Al3Si (space group Pm-3m) by ML-r2SCAN, quasi-harmonic to first order => r2SCAN-calculated average linear thermal expansivity at T = 300 K 23.4 10⁻⁶/K
Hf3Zr2SnO12 (space group C2/c) by ML-r2SCAN => average linear thermal expansivity at T = 300 K 7.3 10⁻⁶/K